{"compound": "Li2Te(110)/PbF2(111) junction", "method": "ML-r2SCAN+rVV10", "remark": "this method failed a lab check", "work of separation [J/m2]": 0.74}
{"compound": "MgB7(001)/Na2S5(110) junction", "method": "ML-r2SCAN+rVV10", "remark": "this method failed a lab check", "work of separation [J/m2]": 2.19}